Approximate values: calculated results with some random noise added.

Next is interstitial hydrogen at the interface of germanium grown on (110)-oriented silicon (1.59·10¹⁴ at./cm²), where approximate hybrid DFT (HSE06) puts the partitioning energy (bulk Ge minus bulk Si) at 0.0 eV.
The approximate DFT (r2SCAN) result for the highest transition state energy for dopant hopping of vacancy-mediated Pt diffusion on the Ru sublattice in hcp Ru is 2.77 eV.
Note that the approximate hybrid DFT (HSE06) barrier to migration in the [0 0 1] direction for As migration by the interstitial mechanism in HfO2 (Pca21, polar orthorhombic, charge +5) is about 2.91 eV.
For a system consisting of a substitutional Cl impurity at the O site next to a substitutional F impurity at the O site in monoclinic ZrO<sub>2</sub>, the approximate hybrid DFT (HSE06) complex binding energy for E<sub>F</sub> at the CBM (energy released on pairing) is about 0.43 eV.
Approximate hybrid DFT (HSE06) transition level ε(3-/2-) measured down from the CBM for an oxygen–zirconium divacancy in monoclinic ZrO<sub>2</sub>: about 0.37 eV.
Evaluating the metastable transition level ε(0/+) measured down from the CBM for a H interstitial next to a N interstitial in m-HfO<sub>2</sub> (remark: H_i–N_i can rearrange into a lower defect) with approximate hybrid DFT (HSE06) gives about 3.91 eV.
The entry for largely disordered RuTl on amorphous HfO2 with 2 O/nm² between them (remark: a learned potential made the glass) records the approximate DFT (r2SCAN) work of separation W<sub>sep</sub> without relaxation as 1.24 J/m2.
The approximate r²SCAN with HSE06 band edges value of the p-type Schottky barrier for the Pt/SiGe(001) contact (remark: this method failed a lab check: a barrier's change between two contacts on one III–V crystal; this method failed a lab check: a barrier's change between two nitrides or other such compounds on Si or Ge) is about -0.33 eV.
This section concerns crystalline TiAlC2 on amorphous Al2O3 with 7 O/nm² between them (remark: a learned potential made the glass), whose work of separation W<sub>sep</sub> without relaxation in approximate DFT (r2SCAN) is about 1.92 J/m2.
For reference, the approximate hybrid DFT (HSE06) transition level ε(-/0) measured from the VBM for As on B's site next to Si on B's site in cubic BAs (F-43m) is 1.70 eV.
According to approximate hybrid DFT (HSE06), the energy of segregation from the silicon interior to the interface for the GaP/Si(001) heterojunction with S replacing an interfacial Si atom (1.69·10¹⁴ at./cm²) equals about -0.39 eV.
In approximate DFT (r2SCAN), the strongest segregation energy associated with the Cl impurity in Ti at T = 800 K is 0.24 eV.
The complex binding energy for Ga<sub>As</sub><sup>-</sup> + Zn<sub>Ga</sub><sup>-</sup> → (Ga<sub>As</sub>-Zn<sub>Ga</sub>)<sup>2-</sup> (energy released on pairing) for antisite Ga on the As sublattice next to a substitutional Zn impurity at the Ga site in zincblende GaAs, according to approximate hybrid DFT (HSE06), is -0.19 eV.
The approximate hybrid DFT (HSE06) number for the transition level ε(4-/2-) measured from the VBM of a substitutional Sn impurity at the Hf site next to a substitutional Sr impurity at the Hf site in monoclinic HfO<sub>2</sub> (remark: some electrons of Sn_Hf–Sr_Hf(-4) may be the host's own) is 4.7 eV.
